Neural-network predictions for known or invented materials (not simulated directly)

Task: estimate the ML-r²SCAN result for Si (110) covered by MnCoSi, with Zn segregated at the interface.
Answer: energy per unit interface area 2.21 J m⁻²

Q: What does ML-r²SCAN give for HfSi on AlN(10-10)?
A: The energy per unit interface area is 2.28 J m⁻².